Estimated by a model fitted to DFT

We ran ML-estimated HSE06 hybrid DFT on B on Hf's site next to Zr on Hf's site in HfO2 [Pca21] (remark: shallow levels aren't counted) and found that its transition level above valence band (-2/-3) is 5.47 eV.

We ran ML-estimated r2SCAN meta-GGA on As migration by the vacancy mechanism in SiC [F-43m] (3C, on C's site, paired with a vacancy of C, charge 0) and found that its migration barrier is 4.72 eV.

When Lu on B's site next to O on N's site in BN [F-43m] is calculated with surrogate HSE06 hybrid DFT, the binding energy (positive if they attract) (Lu_B(0) + O_N(-1) → Lu_B–O_N(-1)) is 2.46 eV.

When In on the Ge site adjacent to Mn in an interstitial position in zinc-blende SiGe [F-43m] (ordered arrangement of the alloy atoms) is calculated with estimated HSE06 hybrid DFT, the binding energy (positive if they attract) (Fermi level at mid-gap) is 0.63 eV.

We ran estimated HSE06 hybrid DFT on Cu on the Mo site adjacent to Mg on the Mo site in 2H-molybdenum(IV) sulfide [P63/mmc] (remark: shallow levels aren't counted) and found that its transition level above valence band (-2/-3) is 1.14 eV.

When C on Ga's site next to Cd on Ga's site in zinc-blende GaAs [F-43m] is calculated with ML-HSE06 hybrid DFT, the binding energy (positive if they attract) (between neutral defects) is 1.84 eV.

We ran ML-HSE06 hybrid DFT on Mo on the Ge site adjacent to Li in an interstitial position in tetragonal germanium oxide and found that its binding energy (positive if they attract) (Mo_Ge(0) + Li_i(+1) → Mo_Ge–Li_i(+1)) is 0.24 eV.

When interstitial O next to interstitial O in zinc-blende ZnSe [F-43m] is calculated with estimated HSE06 hybrid DFT, the binding energy (positive if they attract) (Fermi level at the conduction band's bottom) is 0.42 eV.

We ran estimated HSE06 hybrid DFT on As on the O site adjacent to Li on the Be site in wurtzite beryllia [P63mc] (remark: shallow levels aren't counted) and found that its transition level below conduction band (+4/+3) is 9.24 eV.

We ran ML-estimated HSE06 hybrid DFT on Cu on Ga's site next to In on Ga's site in wurtzite GaN [P63mc] and found that its binding energy (positive if they attract) (Cu_Ga(-2) + In_Ga(0) → Cu_Ga–In_Ga(-2)) is -0.01 eV.

We ran ML-estimated HSE06 hybrid DFT on substitutional C adjacent to substitutional F in silicon (remark: shallow levels aren't counted) and found that its transition level below conduction band (+1/0) is 0.48 eV.

When interstitial vanadium diffusion in stannous oxide [P4/nmm] (tetragonal, q=+4) is calculated with ML-r2SCAN meta-GGA, the migration barrier is 0.98 eV.

We ran ML-predicted HSE06 hybrid DFT on Ga on the Hf site adjacent to Ti on the Si site in hafnium orthosilicate [I41/amd] (remark: shallow levels aren't counted) and found that its transition level above valence band (-1/-2) is 5.14 eV.

When Al on Si's site next to Re on Si's site in α-quartz SiO2 [P3221] is calculated with surrogate HSE06 hybrid DFT, the binding energy (positive if they attract) (Fermi level at the conduction band's bottom) is -0.78 eV.

We ran surrogate HSE06 hybrid DFT on Te on the O site adjacent to a Hf vacancy in HZO [Pc] (ordered arrangement of the alloy atoms) (remark: shallow levels aren't counted) and found that its transition level above valence band (+4/+2) is 1.64 eV.

We ran ML-predicted HSE06 hybrid DFT on Sb on the Al site adjacent to a N vacancy in aluminum nitride and found that its binding energy (positive if they attract) (Sb_Al(+1) + v_N(+1) → Sb_Al–v_N(+2)) is 1.43 eV.